Machine-learning estimates for known or invented materials (not calculations)

With ML-hybrid DFT (HSE06), we obtain for ordered BaPbI3.5Cl0.5O12 (space group P-6m2) a predicted energy gap of 4.55 eV.
With ML-r2SCAN+rVV10, we obtain for a (110)-oriented PbSnTe2 surface (space group P4/mmm) (from the bulk band edges) an ionisation energy of 3.99 eV.
With ML-DFT (r2SCAN), we obtain for MgNb2O4 (space group Pm) an electron band mass of 1.77 mₑ.
With ML-r2SCAN+rVV10 with HSE06 band edges, we obtain for the point defect Ge_P in Sr5P8 (space group C2/m) (growth conditions most conducive to defect formation) (remark: further charges may be stable) a formation energy with the Fermi level at midgap of 0.21 eV.
Calculations on SrScAl4 (space group F-43m) with ML-DFT (r2SCAN) yield a room-temperature resistivity of 24.4 uOhm cm.
With ML-DFT (r2SCAN), we obtain for a (21-31)-oriented Ba2SrWO6 surface (space group R-3) an ionisation energy of 4.61 eV.
With ML-r2SCAN+rVV10 with HSE06 band edges, we obtain for the Ba2SnO4 (001) (I4/mmm)/Ga2O3 (100) (C2/m) heterojunction a valence band offset (Ba2SnO4 relative to Ga2O3) of 0.86 eV.
Calculations on the GaAsSb (Sb content 50%)/AlSb heterojunction grown on InP(001) with ML-HSE06 + spin-orbit coupling (remark: this method failed a lab check) yield a conduction band offset (AlSb relative to GaAs0.5Sb0.5) of 0.34 eV.
With ML-r2SCAN+rVV10 with HSE06 band edges, we obtain for Se on Cd's site in Mg7Al2Cd8Se18 (space group P-4m2) (remark: further charges may be stable) a trap level Et − Ev (+1/0) of 0.59 eV.
Calculations on GaTaF6 (space group P42/mcm) with ML-r2SCAN+rVV10 yield an electron band mass of 6.8 mₑ.
Calculations on LaYSiNi9Sb3 (space group P-43m) with ML-DFT (r2SCAN) yield a shear modulus of 42.5 GPa.
With ML-r2SCAN+rVV10, we obtain for I-42m Cu2HgSiTe4(001) on Fm-3m KBr(110) (remark: this method failed a lab check) an ideal work of separation (W_sep) of 0.32 J m-2.